(110) Y8Ge5Sb surface (No. 82) | ML-r²SCAN | surface energy γ 1.17 J/m^2
interface of Ga0.5In0.5As with In0.25Ga0.75As0.75Sb0.25 on In0.25Al0.75As(001) | ML-HSE06 + spin-orbit coupling (remark: this method failed a lab check) | valence band offset of the first layer with respect to the second layer -0.28 eV
Ti2AgC (No. 164) | ML-PBEsol | estimated band-gap energy 0.00 eV
Mg2ZrO4 (No. 122), temperature: 300 | ML-r²SCAN | direction-averaged phonon thermal conductivity of the isotopically pure crystal at room temperature from the Boltzmann transport equation with r2SCAN 8.3 W/(m K)
interface of SrZrO3 with YInO3 on SrTiO3(001) | an ML model of a dielectric-dependent hybrid + spin-orbit coupling (remark: this method failed a lab check) | valence band offset of the first layer with respect to the second layer -0.67 eV
Mg2PbO4 (No. 91) | ML-r2SCAN, quasi-harmonic to first order | average linear CTE at room temperature (r2SCAN) 7.6 ×10⁻⁶ K⁻¹
amorphous Ir90Nb6Al4 oxide | ML-r2SCAN+rVV10 (remark: a learned potential made the glass) | density 7.98 g/cm^3
amorphous SiO2/HfO2 with an oxide layer of 75% Sc and 25% Sr | ML-r²SCAN (remark: a learned potential made the glass; this method failed a lab check; the HfO2 is largely crystalline) | shift in threshold voltage -0.453 V
amorphous Te20Sb28S52 | ML-r2SCAN+rVV10 (remark: a learned potential made the glass) | energy of formation ΔE_f -0.09 eV atom⁻¹
Ag2Ru5GaB2 (No. 26) | ML-r²SCAN | estimated band-gap energy 0.00 eV
K6Ta5Cr4Ag3Ru (No. 139) | ML-r²SCAN | formation enthalpy 0.22 eV atom⁻¹
interface of NaTaO3 with AgSb0.75Ta0.25O3 on YInO3(001) | an ML model of a dielectric-dependent hybrid + spin-orbit coupling (remark: this method failed a lab check) | valence band offset of the first layer with respect to the second layer -0.63 eV
Ca3Si2N4 (No. 8) | ML-HSE06 | clamped-ion dielectric permittivity ε(∞) 5.06
Tb/ZnO(0001) stack | ML-r²SCAN | specific interfacial energy -7.10 J/m^2
Sc8Ga3Si11Ni12Ir12 (No. 64) | ML-r²SCAN | estimated band-gap energy 0.00 eV
C6H4BrNO2Pb (No. 15) | ML-r2SCAN+rVV10 | hole mass 3.8 m_0